Crystal & Theory & Remark & Predicted Tauc band gap [eV] \\
\hline
a-SiAlBON (18.4 at.% Si, 12 at.% Al, 9.6 at.% B, 41.4 at.% O and 18.6 at.% N) & ML-r2SCAN with HSE06's shift & a learned potential made the glass; this method failed a lab check & 5.51 \\
a-Se-Sn-As (33 at.% Sn and 6 at.% As, balance Se) & ML-r2SCAN with HSE06's shift & a learned potential made the glass; this method failed a lab check & 0.99 \\
amorphous Bi47B25Hf22Ge6 oxide & ML-r2SCAN with HSE06's shift & a learned potential made the glass; this method failed a lab check & 3.77 \\
a-Te-S-Bi (20 at.% S and 8 at.% Bi, balance Te) & ML-r2SCAN with HSE06's shift & a learned potential made the glass; this method failed a lab check & 0.60 \\
a-S-Se-As-Te (28 at.% Se, 19 at.% As and 10 at.% Te, balance S) & ML-r2SCAN with HSE06's shift & a learned potential made the glass; this method failed a lab check & 1.44 \\
amorphous aluminum strontium silicon oxide (Al0.64Sr0.32Si0.04O1.36) & ML-r2SCAN with HSE06's shift & a learned potential made the glass; this method failed a lab check & 5.31 \\
a-Se-Sb-Ga (20 at.% Sb and 11 at.% Ga, balance Se) & ML-r2SCAN with HSE06's shift & a learned potential made the glass; this method failed a lab check & 1.28 \\
a-Ga-Hf-O (cation ratio Ga:Hf = 89:11) & ML-r2SCAN with HSE06's shift & a learned potential made the glass; this method failed a lab check & 3.70 \\
amorphous hafnium barium silicon boron oxide (Hf0.53Ba0.26Si0.17B0.04O1.72) & ML-r2SCAN with HSE06's shift & a learned potential made the glass; this method failed a lab check & 5.68 \\
a-S-Te-Ge (38 at.% Te and 21 at.% Ge, balance S) & ML-r2SCAN with HSE06's shift & a learned potential made the glass; this method failed a lab check & 1.02 \\
amorphous tantalum lanthanum bismuth hafnium oxide (Ta0.69La0.15Bi0.1Hf0.06O2.22) & ML-r2SCAN with HSE06's shift & a learned potential made the glass; this method failed a lab check & 4.57 \\
a-Al-Te-Y-O (cation ratio Al:Te:Y = 92:4:4) & ML-r2SCAN with HSE06's shift & a learned potential made the glass; this method failed a lab check & 5.19 \\